Approximate values from a learned model for possibly hypothetical materials (not calculations)

[ML-r2SCAN] Rb3LiPt2O6 in C2/c, #15, at 300 kelvin: lattice thermal conductivity κ_pure of isotopically pure material = 2.91 W m-1 K-1
[ML-r2SCAN+rVV10] Ba4ZrAs4 in P42/nmc, at 300 K: lattice thermal conductivity κ_pure of isotopically pure material = 1.23 W m-1 K-1
[ML-r2SCAN+rVV10] Cd2SnGeP4 in I-4, #82: Tr(κ_L)/3 of the isotopically pure material at 300 K (BTE, r2SCAN functional) = 14.6 W m-1 K-1
[ML-r2SCAN+rVV10] Mg2HgS3 in Cmc2_1, #36, temperature: 300: Tr(κ_L)/3 of the isotopically pure material at 300 K (BTE, r2SCAN functional) = 2.15 W m-1 K-1
[ML-r2SCAN] BiAlTeO6 in P-31c, #163, at 300 kelvin: lattice thermal conductivity κ_pure of isotopically pure material = 6.4 W m-1 K-1
[ML-r2SCAN] Zn2SnSiP4 in I-4, #82: Tr(κ_L)/3 of the isotopically pure material at 300 K (BTE, r2SCAN functional) = 28.8 W m-1 K-1
[ML-r2SCAN] Fe2Ag9SnPS11 in P-4m2, at 300 K: lattice thermal conductivity κ_pure of isotopically pure material = 0.45 W m-1 K-1
[ML-r2SCAN] BaCuTiTe3 in Cmcm, at 300 K: lattice thermal conductivity κ_pure of isotopically pure material = 1.53 W m-1 K-1
[ML-r2SCAN] K2ZrTi15BeS34 in P-1: Tr(κ_L)/3 of the isotopically pure material at 300 K (BTE, r2SCAN functional) = 1.45 W m-1 K-1
[ML-r2SCAN] La4Mg2GaAgS10 in Cmc21, at 300 K: lattice thermal conductivity κ_pure of isotopically pure material = 1.15 W m-1 K-1
[ML-r2SCAN] Ag2Sc2TiS6 in P-31m, #162, at 300 kelvin: lattice thermal conductivity κ_pure of isotopically pure material = 1.04 W m-1 K-1
[ML-r2SCAN] YMgSe2F in P1, #1, temperature: 300: Tr(κ_L)/3 of the isotopically pure material at 300 K (BTE, r2SCAN functional) = 2.06 W m-1 K-1
[ML-r2SCAN] TlTiVO5 in Pnma, #62, at 300 kelvin: lattice thermal conductivity κ_pure of isotopically pure material = 1.18 W m-1 K-1
[ML-r2SCAN+D4] Mo3Se2S4 in P-3m1, #164, temperature: 300: Tr(κ_L)/3 of the isotopically pure material at 300 K (BTE, r2SCAN functional) = 67 W m-1 K-1
[ML-r2SCAN+rVV10] Zn2GaCr3Se8 in R-3m, at 300 K: lattice thermal conductivity κ_pure of isotopically pure material = 8.8 W m-1 K-1
[ML-r2SCAN+rVV10] KTl(SH)2 in P-1, #2, at 300 kelvin: lattice thermal conductivity κ_pure of isotopically pure material = 0.62 W m-1 K-1
[ML-r2SCAN] Sr3US6 in R-3c, #167: Tr(κ_L)/3 of the isotopically pure material at 300 K (BTE, r2SCAN functional) = 2.03 W m-1 K-1
[ML-r2SCAN] BaCa2BeAl4Si4N12 in Cc, #9, at 300 kelvin: lattice thermal conductivity κ_pure of isotopically pure material = 10.7 W m-1 K-1
[ML-r2SCAN] Sr2AlAsO6 in Fm-3m, #225, at 300 kelvin: lattice thermal conductivity κ_pure of isotopically pure material = 12.3 W m-1 K-1
[ML-r2SCAN] Li2CoFeAlS5 in P1, #1, at 300 kelvin: lattice thermal conductivity κ_pure of isotopically pure material = 9.8 W m-1 K-1
[ML-r2SCAN] Y2AlF9 in P-3m1, #164, at 300 kelvin: lattice thermal conductivity κ_pure of isotopically pure material = 2.68 W m-1 K-1
[ML-r2SCAN+rVV10] AgGaTeS in P2_1, #4: Tr(κ_L)/3 of the isotopically pure material at 300 K (BTE, r2SCAN functional) = 0.78 W m-1 K-1
[ML-r2SCAN+rVV10] K3PaSe8 in I-42m, #121, at 300 kelvin: lattice thermal conductivity κ_pure of isotopically pure material = 0.55 W m-1 K-1
[ML-r2SCAN+rVV10] CdGaSbSe in P2/c, #13, temperature: 300: Tr(κ_L)/3 of the isotopically pure material at 300 K (BTE, r2SCAN functional) = 5.6 W m-1 K-1